Estimates for ideal, clean interfaces

With ML-predicted r2SCAN+rVV10, we obtain for 1T'-MoTe2(001) on trigonal MgO2H2(0001) (remark: this method failed a lab check: work of separation) a work of separation of 0.26 J/m².
Calculations on cubic vanadium dihydride (111) on hexagonal carbon(0001) with ML-predicted r2SCAN+rVV10 yield a work of separation of 0.45 J/m².
Calculations on hcp erbium(0001) on trigonal CuScS2(11-20) with ML-predicted r2SCAN+rVV10 (remark: this method failed a lab check: work of separation) yield a work of separation of 2.33 J/m².
With ML-predicted r2SCAN+rVV10, we obtain for bcc molybdenum(100) on hexagonal YCu5(10-10) a work of separation of 3.82 J/m².
With ML-predicted r2SCAN+rVV10, we obtain for I41/a CaMoO4(001) on Pnma NaMgF3(101) a work of separation of 1.22 J/m².
With ML-predicted r2SCAN+rVV10, we obtain for half-Heusler VFeSb(110) on monoclinic lanthanum tantalate (100) a work of separation of 1.26 J/m².
With ML-predicted r2SCAN+rVV10, we obtain for hexagonal neodymium(0001) on cubic lithium telluride (111) (remark: this method failed a lab check: work of separation) a work of separation of 0.73 J/m².
Calculations on bcc sodium(110) on hexagonal nickel antimonide (10-10) with ML-predicted r2SCAN+rVV10 yield a work of separation of 1.25 J/m².
Calculations on C15 HfMo2(100) on tetragonal tantalum phosphide (001) with ML-predicted r2SCAN+rVV10 yield a work of separation of 5.23 J/m².
With ML-predicted r2SCAN+rVV10, we obtain for Im-3m Nb(100) on Pa-3 PdSb2(100) a work of separation of 2.92 J/m².
Calculations on titanium(0001) on a TiAl-terminated Ti3AlC(111) (antiperovskite type) substrate with ML-predicted r2SCAN+rVV10 (remark: this method has passed no lab check, and failed one on pairs that react) yield a work of separation of 4.26 J/m².
Calculations on perovskite neodymium scandate (100) on rhombohedral RbLaO2(10-14) with ML-predicted r2SCAN+rVV10 yield a work of separation of 0.95 J/m².